H10C13SN2O7 [P-1] / ML-r2SCAN and r2SCAN+rVV10 / high-frequency relative permittivity 3.13
cubic MgScRu$_{2}$(311) surface [No. 225] / ML-DFT (r2SCAN) / vacuum work function 3.54 eV